compound & space group & case & method & electron effective mass [m_e] \\
\hline
strontium copper cadmium oxide (SrCu₅Cd₂O₈) & No. 65 & carriers: electrons & ML-HSE06 with spin-orbit coupling where it matters, over all directions & 1.1 \\